Estimated by a model fitted to DFT

When the fcc Rh(100)/cubic Tl2PtCl6(100) interface is calculated with ML-r²SCAN+rVV10 (remark: this method failed a lab check: work of separation), the work of separation is 0.97 J/m².
We ran ML-r²SCAN+rVV10 on the cubic HfN(100)/hexagonal ZrB2(0001) interface and found that its work of separation is 3.8 J/m².
We ran ML-r²SCAN+rVV10 on the cubic NiAl(110)/rhombohedral RbTbS2(10-14) interface (remark: this method failed a lab check: work of separation) and found that its work of separation is 0.92 J/m².
When the L12 HfIr3(100)/hexagonal WS2(0001) interface is calculated with ML-r²SCAN+rVV10 (remark: this method failed a lab check: work of separation), the work of separation is 1.66 J/m².
We ran ML-r²SCAN+rVV10 on the orthorhombic Cr3C2(001)/cubic GaSb(100) interface (remark: this method failed a lab check: work of separation) and found that its work of separation is 2.42 J/m².
When Fm-3m DyH2(110) on Fd-3m Bi2Ir2O7(110) is calculated with ML-r²SCAN+rVV10, the work of separation is 3.83 J/m².
When Pnma Ir3Si4(100) on I4/mmm WSi2(001) is calculated with ML-r²SCAN+rVV10, the work of separation is 3.29 J/m².
When Re(0001) on a Si2N2O(110) substrate is calculated with ML-r²SCAN+rVV10 (remark: this method failed its lab check), the work of separation is 2.28 J/m².